Machine-learning estimates for known or invented materials.

When melt-quenched amorphous 98.5HfO₂–1.5Ta₂O₅ (mol%) is calculated with ML-r2SCAN+rVV10 (remark: a learned potential made the glass), the mass density is 9.51 g/cm^3.

We ran ML-r2SCAN+rVV10 with HSE06 band edges on Cd(0001)/ZrO₂(001) (tetragonal zirconia structure) and found that its n-type SBH is 0.79 eV.

When amorphous Ta88Lu9Hf3 oxide is calculated with ML-r2SCAN+rVV10 (remark: a learned potential made the glass), the tensile modulus is 93 GPa.

We ran ML-HSE06 on a (101)-oriented surface of ZnP₂ (zinc diphosphide) (P4₃2₁2, tetragonal) (from the bulk band edges) and found that its ionization energy is 5.77 eV.

When F-43m GaAs(111)B on R-3m Sb2Te3(0001) is calculated with ML-r2SCAN+rVV10 with HSE06 band edges, the valence band step from Sb₂Te₃ to GaAs is 0.49 eV.

We ran ML-r2SCAN on Ca₄ZrN₄ (C2/m, monoclinic) and found that its static relative permittivity is 15.9.

We ran ML-r2SCAN+rVV10 with HSE06 band edges on L10 MnPt(110) deposited on zinc-blende AlSb(111)A, fit 4 (remark: this method failed a lab check) and found that its n-type SBH is 0.99 eV.

We ran ML-r2SCAN with HSE06 band edges on a film of HfRu on In₂AsP(001) (remark: this method failed a lab check) and found that its n-type SBH is -0.07 eV.

When a (112)-oriented surface of Sr₂Pd₃GaSi₄ (P-4m2, tetragonal) is calculated with ML-r2SCAN, the surface energy γ is 0.97 J m⁻².

We ran ML-r2SCAN on Pt2ZnGe (Fm-3m) and found that its modulus of rigidity (G) is 18.3 GPa.

We ran ML-r2SCAN on a (110)-oriented surface of Co₇Rh (Fm-3m, cubic) and found that its WF is 4.49 eV.

When CdZnP₄ (C2, monoclinic) is calculated with ML-HSEsol, the ε_inf is 8.8.